Estimated by a model fitted to DFT

compound	functional	remark	result
TiAl(101)/SnO2(101) interface	estimated r2SCAN+rVV10	this method failed a lab check: a work of adhesion's change between two substrates	ideal work of separation (W_sep) 4.56 J/m²
Fm-3m KCl(100) deposited on Pnma BaI2(001)	estimated r2SCAN+rVV10	-	separation work 0.29 J/m²
Pm-3n V3Sn(110) deposited on Amm2 BaTiO3(010)	estimated r2SCAN+rVV10	this method failed a lab check: work of separation	separation work 2.47 J/m²
Pm-3m FeCo(110) deposited on Pnnm FeSe2(101)	estimated r2SCAN+rVV10	this method failed a lab check: work of separation	separation work 1.99 J/m²
P6/mmm YSi2(10-11) deposited on Pbam Ru5Si3(110)	estimated r2SCAN+rVV10	-	separation work 3.7 J/m²
P-3m1 Ho2O2Se(01-11) deposited on R-3m CaGa2As2(10-14)	estimated r2SCAN+rVV10	-	separation work 0.74 J/m²
Pm-3m TmAu(110) deposited on P4mm BaTiO3(100)	estimated r2SCAN+rVV10	this method failed a lab check: work of separation	separation work 2.55 J/m²
I4/mmm MoSi2(001) deposited on Fm-3m KCl(100)	estimated r2SCAN+rVV10	this method failed a lab check: work of separation	separation work 0.31 J/m²
Fm-3m NbN(100) deposited on I4/mmm MoSi2(101)	estimated r2SCAN+rVV10	-	separation work 2.38 J/m²
Fm-3m Pt(111) deposited on I-42d SiO2(110)	estimated r2SCAN+rVV10	this method failed a lab check: work of separation	separation work 1.5 J/m²
I4/mmm Gd2BiO2(101) on Pnma BaCu2S2(101)	estimated r2SCAN+rVV10	this method failed a lab check: work of separation	separation work 1.49 J/m²
P63/mmc AuSn(10-11) on Cmcm Hf3AlN(001)	estimated r2SCAN+rVV10	-	separation work 2.65 J/m²
Pm-3n Nb3Sn(110) deposited on Ama2 Sr2SnS4(100)	estimated r2SCAN+rVV10	this method failed a lab check: work of separation	separation work 2.58 J/m²
P63/mcm Hf5Si3(10-10) deposited on Fm-3m Na2Se(110)	estimated r2SCAN+rVV10	this method failed a lab check: work of separation	separation work 1.32 J/m²
Sr(001)/MoO2(010) interface	estimated r2SCAN+rVV10	this method has passed no lab check, and failed one on pairs that react	ideal work of separation (W_sep) 2.25 J/m²
Cmmm BiTi8O7(010) on Pna21 ZnCl2(100)	estimated r2SCAN+rVV10	this method failed a lab check: work of separation	separation work 0.91 J/m²
Fm-3m LaTe(100) deposited on P4/mbm Nb3B2(110)	estimated r2SCAN+rVV10	-	separation work 2.55 J/m²
P63/mmc Os(0001) deposited on C2/m Nb2Se(001)	estimated r2SCAN+rVV10	-	separation work 2.46 J/m²
Pnma Cr3C(010) deposited on P63/mmc Ta2AlC(0001)	estimated r2SCAN+rVV10	-	separation work 6.25 J/m²
P42/mnm GeO2(100) deposited on Pnma ThS2(100)	estimated r2SCAN+rVV10	-	separation work 0.42 J/m²
Al(111) on SrO(001) (rock salt structure)	estimated r2SCAN+rVV10	this method failed a lab check: a work of adhesion's change between two substrates	ideal work of separation (W_sep) 0.99 J/m²
Pm-3m MgAu(110) deposited on Fm-3m LiCl(100)	estimated r2SCAN+rVV10	this method failed a lab check: work of separation	separation work 0.34 J/m²
Pbcn W2C(010) deposited on Pm-3n Mo3Ga(110)	estimated r2SCAN+rVV10	-	separation work 5.82 J/m²
P63/mmc Dy(10-10) deposited on P4/mmm Sr2Nb5O9(001)	estimated r2SCAN+rVV10	-	separation work 2.67 J/m²